Machine-learning estimates, not calculations

Compound, Method, Remark, Work of separation [J/m²]
Li (100) (Im-3m) on YB₄ (001) (P4/mbm), ML-r²SCAN+rVV10, -, 3.19
HfW₂ (110) (Fd-3m) on NbRh₃ (110) (Pm-3m), ML-r²SCAN+rVV10, -, 6.15
Pm-3m LiTl(110) on Fm-3m Ar(111), ML-r²SCAN+rVV10, this method failed a lab check: work of separation, 0.13
Fm-3m Pt(111) on P-3m1 CaMg2As2(10-11), ML-r²SCAN+rVV10, this method failed a lab check: work of separation, 1.92
Sr₂ZnN₂ (110) (I4/mmm) on Lu₂Ti₂O₇ (110) (Fd-3m), ML-r²SCAN+rVV10, -, 1.36
Au(001) on KMgF3(110) (cubic perovskite structure), ML-r²SCAN+rVV10, this method failed a lab check: a work of adhesion's change between two substrates, 0.45
Cmcm YGe(001) on P-31c Ti3O(0001), ML-r²SCAN+rVV10, -, 2.69
MoGe₂ (001) (Pnma) on SrBiO₃ (10-1) (P2₁/c), ML-r²SCAN+rVV10, this method failed a lab check: work of separation, 2.86
CoSi₂ (111) (Fm-3m) on ZrS₂ (0001) (P-3m1), ML-r²SCAN+rVV10, this method failed a lab check: work of separation, 0.62
Al (111) (Fm-3m) on Ni₃Si (100) (Pm-3m), ML-r²SCAN+rVV10, -, 4.92
Nb₃Au (100) (Pm-3n) on MoP (10-10) (P-6m2), ML-r²SCAN+rVV10, -, 3.62
Pt (110) (Fm-3m) on NiSb (10-11) (P6₃/mmc), ML-r²SCAN+rVV10, -, 3.55
Mo₂GaC (0001) (P6₃/mmc) on Cu (110) (Fm-3m), ML-r²SCAN+rVV10, -, 4.12
NiF₂ (101) (P4₂/mnm) on GeS (100) (Pnma), ML-r²SCAN+rVV10, -, 0.39
Pt(001) on W-ended WC(0001) (tungsten carbide structure), ML-r²SCAN+rVV10, "this method has passed no lab check, and failed one on pairs that react", 6.02
P42/n Zr3Si(100) on Pm-3n Nb3Sn(100), ML-r²SCAN+rVV10, -, 4.05
MoO₂ (100) (P4₂/mnm) on ZrO₂ (101) (P4₂/nmc), ML-r²SCAN+rVV10, this method failed a lab check: work of separation, 0.89
Cu (110) (Fm-3m) on Nb₅Ge₃ (110) (I4/mcm), ML-r²SCAN+rVV10, -, 3.88
YSi₂ (103) (I4₁/amd) on Ta (100) (Im-3m), ML-r²SCAN+rVV10, -, 3.87
Fm-3m Co2MnGe(111) on Pbcn W2C(010), ML-r²SCAN+rVV10, -, 5.21
rhenium diboride-structured ReB₂ (11−20) covered by Rh (001), ML-r²SCAN+rVV10, "this method has passed no lab check, and failed one on pairs that react", 5.51
Co₂B (101) (I4/mcm) on CuAl (10-1) (C2/m), ML-r²SCAN+rVV10, -, 4.03
NiAl (110) (Pm-3m) on Ba₅Ta₄O₁₅ (0001) (P-3m1), ML-r²SCAN+rVV10, this method failed a lab check: work of separation, 0.4
I4/mmm Y2BiO2(001) on P4/nmm SnO(001), ML-r²SCAN+rVV10, this method failed a lab check: work of separation, 1.23